Rough figures, taken from calculations and perturbed at random

Compound & Space group & Case & Functional & Remark & Result \\
\hline
wurtzite GaN & - & complex of an In_Ga substitution and substitutional P on the N sublattice & approximate HSE06 & - & CBM-referenced depth of ε(+2/+1) 2.82 eV \\
β-Ga2O3 & - & complex of Li at a site normally held by Ga and an extra Li atom between lattice sites at nearest-neighbour separation & approximate HSE06 & the host may rearrange around Li_Ga–Li_i(+2) & CBM-referenced depth of ε(+2/+1) 3.51 eV \\
monoclinic ZrO2 & P21/c & one H atom in an interstitial position paired with substitutional C on the O site at nearest-neighbour distance & approximate HSE06 & C_O–H_i(+7) may not be converged; C_O–H_i(+5) may not be converged & transition level below conduction band (+7/+5) 3.21 eV \\
diamond cubic Si & - & one Au atom in place of a host Si atom and the Se_Si substitutional defect on neighbouring sites & approximate HSE06 & - & charge transition level (+1/0) below the conduction band minimum 0.37 eV \\